Rough figures, taken from calculations and perturbed at random.

Method: approximate r²SCAN+rVV10 with HSE06 band edges; property: valence band offset E<sub>v</sub>(PbI<sub>2</sub>) − E<sub>v</sub>(MoSi<sub>2</sub>N<sub>4</sub>); structure: a vertical MoSi<sub>2</sub>N<sub>4</sub>/PbI<sub>2</sub> heterostructure of monolayers (remark: this method failed a lab check: barrier for holes); value: about -0.65 eV.
With exchange and correlation described by approximate DFT-HSE06, the association energy ((V<sub>Sn</sub>-H<sub>i</sub>)′′′ formed from V<sub>Sn</sub>′′′′ + H<sub>i</sub><sup>•</sup>, energy cost of separating the pair) for a vacancy on the Sn sublattice adjacent to the H interstitial in tetragonal rutile SnO<sub>2</sub> (remark: v_Sn–H_i can rearrange into a lower defect; v_Sn(-4) may not be converged; v_Sn can rearrange into a lower defect) is about 3.1 eV.
The approximate DFT-HSE06 functional places the shift in band alignment of GaAs with respect to germanium for carbon occupying the germanium site at the interface of GaAs grown on (110)-oriented germanium (areal density 1.46 × 10¹⁴ cm⁻²) at about 0.05 eV.
In the approximate DFT-r2SCAN description of a Lu atom occupying a Hf lattice site adjacent to a N atom occupying an O lattice site in monoclinic HfO<sub>2</sub> (No. 14) (remark: the host may rearrange around Lu_Hf–N_O(+1)), the E(1+/2−) - E<sub>VBM</sub> is about 0.8 eV.
Going by approximate DFT-HSE06, the conduction band offset E<sub>c</sub>(AlAs) − E<sub>c</sub>(GaAs) for the interface of AlAs on GaAs(001) should be 0.21 eV.
